Surrogate-model predictions

K₂O (110) [Fm-3m] covered by CuCrO₂ (1-102) [R-3m]
functional: estimated r²SCAN+rVV10
work of separation: 1.04 J m-2

P4/nmm AgLaOS(001) on Pnma LaYO3(100)
functional: estimated r²SCAN+rVV10
work of separation: 1.01 J m-2